Neural-network predictions

ML-r2SCAN+rVV10 run on Al(110) [Fm-3m] grown on SrZrN2(10-14) [R-3m] (remark: this method failed a lab check) finished: ideal work of separation = 1.47 J/m2
ML-r2SCAN run on Sn (I41/amd), dilute Al impurity finished: enthalpy of dissolution of the solute from its elemental form = 0.38 eV
ML-r2SCAN run on Sr3Au on amorphous HfO2 with 7 O/nm² between them (remark: a learned potential made the glass; this method failed a lab check) finished: effective work function = 3.51 eV
ML-r2SCAN+rVV10 with HSE06 band edges run on film of AgI(110) [F-43m] on Ge(111) [Fd-3m] finished: VBO (AgI − Ge) = -1.25 eV
ML-HSE06 run on GaBiH2Se4 (Pca21) finished: estimated electronic band gap = 2.15 eV
an ML model of a dielectric-dependent hybrid with spin–orbit coupling run on β-Al0.5In0.25Ga1.25O3/β-AlInxGa1−xO3 (x = 0.5) (substrate: β-Al0.5Ga1.5O3(001)) (remark: this method failed a lab check) finished: VBO (β-Al0.5In0.25Ga1.25O3 − β-AlIn0.5Ga0.5O3) = 0.00 eV
ML-HSE06 with spin–orbit coupling run on In0.5625Al0.3125Ga0.125P/Si (substrate: ZnSe(110)) (remark: this method failed a lab check) finished: VBO (In0.5625Al0.3125Ga0.125P − Si) = -0.46 eV
ML-r2SCAN+rVV10 run on Y2SbTePb5(01-12) slab (R-3m) finished: surface energy σ = 0.56 J/m2
ML-r2SCAN run on (Ga,Tl)Ox-inserted amorphous SiO2/HfO2 (inserted cations: 75% Ga, 25% Tl) (remark: a learned potential made the glass; this method failed a lab check; the HfO2 is largely crystalline) finished: gate threshold voltage shift = -0.350 V
ML-r2SCAN+rVV10 run on melt-quenched amorphous Si0.71Al0.26B0.03O1.15N0.47 (remark: a learned potential made the glass) finished: elastic modulus (E) = 127 GPa
ML-r2SCAN run on Ba6Ga2GeS3O20 (Ibam), at a temperature of 300 K finished: κL (isotopically pure) = 1.18 W/(m K)
ML-r2SCAN run on SrPd2Sn3 (P321) finished: ΔEf = -0.62 eV/atom
an ML model of a dielectric-dependent hybrid with spin–orbit coupling run on SrZrxSn1−xO3 (x = 0.5)/YxBi1−xScO3 (x = 0.5) (substrate: Ba0.5Sr0.5TiO3(001)) (remark: this method failed a lab check) finished: CBO (Y0.5Bi0.5ScO3 − SrZr0.5Sn0.5O3) = -1.05 eV
ML-HSE06 run on Pt3TiO8 (R3) finished: ΔEf = -1.10 eV/atom
ML-HSE06 run on MnAs2O6(10-11) slab (P-31m), from the bulk band edges finished: ionization potential = 8.41 eV
ML-r2SCAN+rVV10 with HSE06 band edges run on LiAgS (Cmme), Ag self-interstitial, at the chemical potential limit most favorable to the defect (remark: further charges may be stable) finished: formation energy with the Fermi level at midgap = 1.34 eV